ML-r²SCAN+rVV10 predicts that cubic In1 Li3 O1(100) surface [Pm-3m] has a specific surface energy of 0.72 J/m².